Output of a DFT surrogate for materials that may not exist (not calculations):

According to ML-r2SCAN, a neutral Cu vacancy in Fe3CuGe2 in P4/nmm (Cu-rich) has a formation energy E_f of 0.49 eV.

At the ML-r2SCAN level, a neutral V_Hf center in Hf3Rh2C2 in P-3m1, trigonal (under hafnium-rich conditions) shows a formation energy E_f of 4.78 eV.

According to ML-r2SCAN, a neutral C vacancy in YP2C in Pbam (C-rich) has a formation energy E_f of 1.08 eV.

At the ML-r2SCAN+U level, a neutral V_O center in Cu2Si2O5 in I422, tetragonal (under oxygen-rich conditions) shows a formation energy E_f of 4.96 eV.

At the ML-r2SCAN level, a neutral V_S center in BaMn3W2S8 in Pnnm, orthorhombic (under sulfur-rich conditions) shows a formation energy E_f of 3.16 eV.

At the ML-r2SCAN level, a neutral V_Nd center in Nd2Cu2O5 in C2/m, monoclinic (under neodymium-rich conditions) shows a formation energy E_f of 11.01 eV.

At the ML-r2SCAN level, a neutral Si vacancy in Cu2MgSiSe4 in P-1 (Si-rich) shows a formation energy E_f of 3.17 eV.

At the ML-r2SCAN level, a neutral V_Rh center in Co6RhPt in Fm-3m, cubic (under rhodium-rich conditions) shows a formation energy E_f of 1.88 eV.

According to ML-r2SCAN, a neutral V_Ge center in YMgGe in P63/mmc, hexagonal (under germanium-rich conditions) has a formation energy E_f of 2.96 eV.

At the ML-r2SCAN level, a neutral v_V center in VCoN3 in Cmcm, orthorhombic (under vanadium-rich conditions) shows a formation energy E_f of 5.07 eV.

According to ML-r2SCAN, a neutral V_O center in Cu4MoW3O12 in R-3m, rhombohedral (under oxygen-rich conditions) has a formation energy E_f of 4.37 eV.

At the ML-r2SCAN level, a neutral V_W center in Zr2NbOsW3Au4 in P-62m, hexagonal (under tungsten-rich conditions) shows a formation energy E_f of 2.35 eV.

According to ML-r2SCAN, a neutral V_As center in NaAsS2 in P21/c, monoclinic (under arsenic-rich conditions) has a formation energy E_f of 1.77 eV.

According to ML-r2SCAN, a neutral V_Te center in Tl3Ga5Te8 in P422, tetragonal (under tellurium-rich conditions) has a formation energy E_f of 1.79 eV.

At the ML-r2SCAN level, a neutral N vacancy in Zr2La2N3 in C2/m (N-rich) shows a formation energy E_f of 4.14 eV.

At the ML-r2SCAN level, a neutral V_Te center in Zr3Te4 in P-3m1, trigonal (under tellurium-rich conditions) shows a formation energy E_f of 3.35 eV.

According to ML-r2SCAN, a neutral V_O center in CoSiO3 in Pmma, orthorhombic (under oxygen-rich conditions) has a formation energy E_f of 5.26 eV.

According to ML-r2SCAN, a neutral V_Hf center in Hf3Sn2S8 in C2/m, monoclinic (under hafnium-rich conditions) has a formation energy E_f of 6.53 eV.

According to ML-r2SCAN, a neutral V_O center in Ba4MnI2O12 in R-3m, rhombohedral (under oxygen-rich conditions) has a formation energy E_f of 1.71 eV.

According to ML-r2SCAN, a neutral V_N center in Ta3ZnN in Cmcm, orthorhombic (under nitrogen-rich conditions) has a formation energy E_f of 3.36 eV.

According to ML-r2SCAN, a neutral V_Cd center in Mn2HgCd in I4/mmm, tetragonal (under cadmium-rich conditions) has a formation energy E_f of 0.95 eV.

At the ML-r2SCAN level, a neutral S vacancy in Co3GaSnS2 in R-3m (S-rich) shows a formation energy E_f of 3.00 eV.

At the ML-r2SCAN level, a neutral V_S center in NaAg3Sc4S8 in R-3m, rhombohedral (under sulfur-rich conditions) shows a formation energy E_f of 2.76 eV.

According to ML-r2SCAN, a neutral V_Mg center in AgMgGe22O47 in Pm, monoclinic (under magnesium-rich conditions) has a formation energy E_f of 8.88 eV.

According to ML-r2SCAN, a neutral S vacancy in Lu3InS6 in C2/c (S-rich) has a formation energy E_f of 3.12 eV.

At the ML-r2SCAN+rVV10 level, a neutral V_Nb center in NbPdS4 in P4/mcc, tetragonal (under niobium-rich conditions) shows a formation energy E_f of 5.03 eV.

At the ML-r2SCAN level, a neutral V_Mg center in Ba6Sr2Mg in C2/m, monoclinic (under magnesium-rich conditions) shows a formation energy E_f of 0.32 eV.

According to ML-r2SCAN, a neutral N vacancy in Th11Nb5N16 in P-6m2 (N-rich) has a formation energy E_f of 2.69 eV.

According to ML-PBEsol, a neutral C vacancy in Tc25Mo5C29 in P4/m (C-rich) has a formation energy E_f of 0.55 eV.

At the ML-r2SCAN level, a neutral V_O center in K2Ba(SO4)2 in R-3m, rhombohedral (under oxygen-rich conditions) shows a formation energy E_f of 3.21 eV.

According to ML-r2SCAN, a neutral V_Au center in Y3AuIn3Ge2 in P-62m, hexagonal (under gold-rich conditions) has a formation energy E_f of 0.85 eV.

According to ML-r2SCAN, a neutral V_Pr center in Pr2Ir3B5 in C2, monoclinic (under praseodymium-rich conditions) has a formation energy E_f of 3.84 eV.